Mg₄Ge₂P₆N₃Cl₃ in P2₁/m, #11
functional: ML-r²SCAN+rVV10
largest gap in the phonon spectrum: 173 1/cm

NaPr(SeO4)2 in P-1
functional: ML-r²SCAN+U
largest gap in the phonon spectrum: 314 1/cm

SmOF in P4/nmm, #129
functional: ML-r²SCAN+rVV10
largest gap in the phonon spectrum: 8 1/cm

Ca₃Ge₂As₂O₁₃ in C2, #5
functional: ML-r²SCAN
largest gap in the phonon spectrum: 47 1/cm

SrMn(PS₄)₂ in P2₁/m, #11
functional: ML-r²SCAN+U
largest gap in the phonon spectrum: 101 1/cm

SrNiSbO₅ in P1̄, #2
functional: ML-r²SCAN+U
largest gap in the phonon spectrum: 22 1/cm

SrBiCoRuO6 in Pc
functional: ML-r²SCAN+U
largest gap in the phonon spectrum: 18 1/cm

KV(SO₄)₂ in R3̄, #148
functional: ML-r²SCAN+U
largest gap in the phonon spectrum: 295 1/cm